ML-r2SCAN with HSE06 band edges gives the point defect V_N in MoMnN₂ (P1) (remark: further charges may be stable) a (-/0) level relative to the valence band maximum of 0.60 eV.

ML-HSE06 hybrid DFT predicts that the point defect Sn_O in Sn₃Zn₁₀O₁₃ (P3̄m1) (remark: further charges may be stable) has a (-/0) level relative to the valence band maximum of 1.81 eV.

ML-r2SCAN+rVV10 with HSE06 band edges predicts that the point defect Se_Zn in ZnSe (P6₃mc) (remark: further charges may be stable) has a (-/0) level relative to the valence band maximum of 1.86 eV.

ML-DD-RSH-CAM gives the point defect V_Ba in Ru₁₆BiBa₇O₄₈ (P31m) (remark: further charges may be stable) a (-/0) level relative to the valence band maximum of 1.21 eV.

ML-DD-RSH-CAM predicts that the point defect Pb_Bi in CuBiO₂ (P2₁/m) (remark: further charges may be stable) has a (-/0) level relative to the valence band maximum of 0.64 eV.

ML-HSE06 hybrid DFT predicts that the point defect Sc_Zr in orthorhombic Zr₃N₄ (remark: further charges may be stable) has a (-/0) level relative to the valence band maximum of 0.00 eV.

ML-r2SCAN+rVV10 with HSE06 band edges predicts that the point defect Mg_Al in Al₂CdTe₄ (I4̄) (remark: further charges may be stable) has a (-/0) level relative to the valence band maximum of 0.27 eV.

ML-DD-RSH-CAM predicts that the point defect Ru_Bi in Bi₃Mg₃Ba₃Cl₂F (P1̄) (remark: further charges may be stable) has a (-/0) level relative to the valence band maximum of 0.88 eV.

ML-DD-RSH-CAM gives the point defect Hᵢ in ScYLi₂C₂ (F4̄3m) (remark: further charges may be stable) a (-/0) level relative to the valence band maximum of 1.40 eV.

ML-r2SCAN with HSE06 band edges predicts that the point defect Crᵢ in CrCu₂Se₄ (I4̄2m) (remark: further charges may be stable) has a (-/0) level relative to the valence band maximum of 0.87 eV.

ML-HSE06 hybrid DFT gives N on Se's site in Rb3GePSe7 (P-1) (remark: further charges may be stable) a (-/0) level relative to the valence band maximum of 0.96 eV.

ML-r2SCAN+rVV10 with HSE06 band edges gives the point defect Li_Hg in HgCu₂SiTe₄ (I4̄2m) (remark: further charges may be stable) a (-/0) level relative to the valence band maximum of 0.02 eV.